Estimates, from a fitted model

# ML-estimated band gap [electron-volts]; ML-estimated highest phonon frequency [cm-1]
YbP2SeO8, 3.3 1200
Ba0.32Sr0.68MoO4, 4.5 900
Ba2InS2Cl3, 3.4 360
Bi3V2O10, 2.1 890
La1.07Bi0.93S3, 1.0 300
La2Ga0.3234In0.0066SbS5, 1.9 370
Gd1.1Sc0.9Se3, 1.2 250
ZnCrO4, 2.3 950
HBrO3, 5.1 1800
Pb0.25Zn0.75Te0.5Se0.35S0.15, 1.3 300
Ca2AgReO6, 1.8 840
Tl0.7K0.3H, 2.2 1100
Ga0.08TeIn0.92, 0.53 170
Ba6HfGa2Co2S13, 1.9 410
Ho1.82Bi0.18S3, 2.1 340
Na1.4Rb0.6WO6H4 (Pbca), 4.6 2500